Compound	Space group	Method	Result
MnAl₂SeO₈	Cmmm	ML-r²SCAN+U and HSE06	electronic polarisability 14.4 Å³ per formula unit
Y₂O(TeO₃)₂	P4₂/ncm	ML-HSE	reflectance below the gap 0.116